Properties predicted by machine learning (not first-principles results)

ML-r²SCAN predicts that NaTl₂In₄F₁₉ (#2) has a static relative permittivity of 7.8.
ML-r²SCAN predicts that BaY4Si5O17 (P21/m) has a static relative permittivity of 10.0.
ML-r²SCAN predicts that CaScCuSe2Te (Cmcm) has a static relative permittivity of 22.3.
ML-r2SCANh gives KTaNb4Ga2O14 (P-3) a static relative permittivity of 22.7.
ML-r2SCAN and r2SCAN+rVV10 gives Al₃Zn₃P₃SeS₂ (#53) a static relative permittivity of 9.1.
ML-r2SCAN and r2SCAN+rVV10 gives MgZn₃O₄ (#31) a static relative permittivity of 7.8.
ML-r2SCAN+U and HSE06 predicts that Ba3TaAs3O (Pnma) has a static relative permittivity of 12.7.
ML-r²SCAN predicts that SrCa₂InAs₃ (#6) has a static relative permittivity of 18.0.